* Ti10Ga7 [P-31m, #162]: ML-r2SCAN Fermi-surface rms average of vF 1.80 ×10⁵ m/s